Hf8NbAu2S2N6 [P-31m]
functional: ML-r2SCAN
formation enthalpy: -1.53 eV per atom

InGeTe [I4/mmm]
functional: ML-r²SCAN+rVV10
formation enthalpy: -0.12 eV per atom

Zn8VLaSr3Ba3 [P4/mmm]
functional: ML-r2SCAN
predicted band gap: 0.00 eV

Ba0.5Ca0.5Hf0.25Sn0.75O3–LaScO3 heterointerface on a (001) LaInO3 substrate
functional: an ML model of a dielectric-dependent hybrid + spin-orbit coupling
remark: this method failed a lab check
hole barrier from Ba0.5Ca0.5Hf0.25Sn0.75O3 into LaScO3: -0.65 eV

Mn7Zr4Ge6 [Im-3m], (110)-oriented surface
functional: ML-r2SCAN
specific surface energy: 1.73 J/m^2

Zr3Ga2/BP(001) Schottky contact
functional: ML-r2SCAN
energy per unit interface area: 0.56 J/m^2

SrC2Li5 [Immm]
functional: ML-r2SCAN
modulus of elasticity in shear: 17.3 GPa

83Nb2O5·17La2O3 glass
functional: ML-r²SCAN+rVV10
remark: a learned potential made the glass
mass density ρm: 4.69 g/cm³